Estimates, from a fitted model

Table. ML-estimated melting point [K].
TbRb3Cl6: 1073
SrSiS3: 1282
AuI3 (gold triiodide): 504
Na2PtCl4 (P4/ncc, #130): 700
PbC7Br3: 744
DyIn6Fe6: 1327
SmAg3VIO5: 1330
I6Li3Nd: 800
TiIn2: 1288
TiRh2: 1815
CdCu2Se4: 941
PdAl6: 1072
K2PdBr2.2Cl1.8: 726
Pr4Te3Au2O10: 1508
Gd2SiO5 (gadolinium oxyorthosilicate): 2216
GaH3 (gallane): 233